Surrogate-model predictions

Q: What does surrogate HSE06 give for the C monovacancy as a nearest neighbour of the Co interstitial in 4H-SiC?
A: The binding energy (positive if they attract) (v_C(+2) + Co_i(+1) → v_C–Co_i(+3)) is 0.05 eV.

Q: What does ML-predicted HSE06 give for Ag on Si's site next to a vacancy of Si in zinc-blende SiGe in F-43m (an ordered alloy)?
A: The pair binding energy at total charge -1 is 1.01 eV.

Q: What does estimated HSE06 give for the Y_Mg-K_i pair in rock-salt MgO?
A: The binding energy (attraction positive) for Y_Mg(0) + K_i(+1) + e⁻ → Y_Mg–K_i(0) is 0.44 eV.

Q: What does estimated HSE06 give for palladium on the silicon site next to a nickel atom at an interstitial site in diamond cubic Si in Fd-3m?
A: The pair binding energy (Pd_Si(-1) + Ni_i(0) → Pd_Si–Ni_i(-1)) is 0.53 eV.

Q: What does ML-predicted HSE06 give for arsenic replacing a silicon atom next to substitutional boron on the silicon sublattice in α-quartz SiO2?
A: The binding energy with the Fermi level at mid-gap is 1.44 eV.

Task: estimate the surrogate HSE06 result for substitutional manganese on the germanium sublattice next to tellurium in place of one germanium atom in germanium.
Answer: charge-neutral pair binding energy 1.36 eV

Task: estimate the ML-predicted HSE06 result for a complex of a Sc_Hf substitution and Te replacing an O atom in o-HfO2 in Pca21.
Answer: binding energy with the Fermi level at the host's own trapped hole's level 1.86 eV

Q: What does estimated HSE06 give for a nearest-neighbor pair of a Cr_i interstitial and Re replacing a Ga atom in In0.5Ga0.5As, with In and Ga in alternate (001) planes (the real alloy is mostly random)?
A: The pair binding energy at total charge +2 is 0.25 eV.

Q: What does ML-HSE06 give for Br on N's site next to O on N's site in wurtzite AlN in P63mc?
A: The binding energy with pair and constituents neutral is 0.9 eV.

Q: What does ML-HSE06 give for the Ca_Sn substitutional defect adjacent to substitutional Zn on the Sn site in rutile SnO2?
A: The binding energy (positive if they attract) (between neutral defects) is 1.55 eV.

Q: What does ML-HSE06 give for a complex of arsenic substituting for oxygen and a phosphorus atom occupying an oxygen site in bixbyite In2O3?
A: The binding energy evaluated at the conduction band's bottom is 0.69 eV.

Q: What does ML-HSE06 give for the Cu_Zr substitutional defect as a nearest neighbour of Fe at an interstitial site in baddeleyite (ZrO2)?
A: The charge-conserving binding energy for Cu_Zr(0) + Fe_i(+3) → Cu_Zr–Fe_i(+3) is 1.13 eV.

Q: What does ML-HSE06 give for a complex of an interstitial H atom and substitutional In on the Hf site at nearest-neighbour separation in Hf0.5Zr0.5O2 in hafnia's polar orthorhombic form, with Hf and Zr in alternate (001) planes?
A: The binding energy when E_F lies at the conduction band's bottom is 0.05 eV.

Task: estimate the ML-HSE06 result for the nearest-neighbour pair of O substituting for In and Lu on the Ga sublattice in crystalline InGaZnO4, with Ga and Zn ordered in rows.
Answer: complex binding energy, Lu_Ga(0) + O_In(+2) → Lu_Ga–O_In(+2) 0.6 eV

Task: estimate the surrogate HSE06 result for the As_In-Mg_In pair in zinc-blende InP in F-43m.
Answer: binding energy of the complex formed via As_In(+1) + Mg_In(-1) → As_In–Mg_In(0) 0.35 eV

Task: estimate the estimated HSE06 result for the Ga_Cd-Nb_Cd pair in zinc-blende CdTe in F-43m.
Answer: binding energy (positive if they attract) (Fermi level at mid-gap) -0.19 eV

Q: What does ML-HSE06 give for the Hf_Ga-N_i pair in β-Ga2O3?
A: The pair binding energy at total charge +1 is 0.18 eV.

Q: What does ML-estimated HSE06 give for the Sc_Ga-N_i complex in wurtzite GaN in P63mc?
A: The binding energy for E_F pinned at the valence band's top is 0.26 eV.

Task: estimate the ML-predicted HSE06 result for the C_Al-Na_Al pair in α-Al2O3.
Answer: charge-conserving binding energy for C_Al(-3) + Na_Al(-2) → C_Al–Na_Al(-5) -1.42 eV

Q: What does ML-predicted HSE06 give for N on O's site next to P on O's site in hexagonal La2O3?
A: The binding energy (positive if they attract) (Fermi level at mid-gap) is 1.69 eV.

Q: What does ML-estimated HSE06 give for Na in place of one La atom beside Ca at an Al site in rhombohedral LaAlO3?
A: The energy lowering upon pairing, Ca_Al(0) + Na_La(-1) → Ca_Al–Na_La(-1) is 1.12 eV.

Task: estimate the ML-estimated HSE06 result for the Ge-on-Sc substitution paired with Sn substituting for Sc at nearest-neighbour distance in bixbyite Sc2O3.
Answer: stabilization energy of the pair in Ge_Sc(+1) + Sn_Sc(+1) → Ge_Sc–Sn_Sc(+2) -0.08 eV

Q: What does estimated HSE06 give for an interstitial Cr atom directly beside Sr on the Ge sublattice in rutile GeO2 in P42/mnm?
A: The pair binding energy at total charge +1 is 3.07 eV.

Q: What does ML-predicted HSE06 give for the nearest-neighbour configuration of O occupying one P site and the Cu_Ga substitutional defect in zinc-blende GaP?
A: The charge-conserving binding energy for Cu_Ga(-1) + O_P(+1) → Cu_Ga–O_P(0) is 1.14 eV.